Predictions of a model fitted to DFT for real and hypothetical materials.

Compound  Symmetry  Case  Functional  Remark  E(0/1+) - E_VBM [eV]
CePS4  I41/acd, no. 142  H_{i} center  ML-r2SCAN with HSE06 band edges  further charges may be stable  1.66
ordered Be2Zn1.5Cd0.5SO3  R3m, no. 160  Ta_{Be} center  ML-HSE  further charges may be stable  2.76